{"formula": "Ni-Ru-Ga compound Ni₂RuGa₆", "sg": "P-3m1, no. 164", "xc": "ML-DFT (r2SCAN)", "Drude plasma energy ħΩ_p [eV]": 5.49}
{"formula": "Ca-La-Zn-Pt compound Ca₂La₉Zn₁₁Pt₄", "sg": "P4/mmm, no. 123", "xc": "ML-DFT (r2SCAN)", "Drude plasma energy ħΩ_p [eV]": 3.02}